ML-DFT-PBEsol predicts that the Y-Pd-Ga compound Y3PdGa3 (C2/m, no. 12) has a ΔHf of -0.78 eV atom⁻¹.

ML-r2SCAN+U predicts that Ba3Cd3O15Tb4Y2 (Immm, no. 71) has a ΔHf of -3.13 eV atom⁻¹.

ML-r2SCAN+rVV10 predicts that Cl3In4S (Pm-3m, no. 221) has a ΔHf of -0.75 eV atom⁻¹.

ML-r2SCAN+rVV10 gives GeSb2Se5 (C2, no. 5) a ΔHf of -0.23 eV atom⁻¹.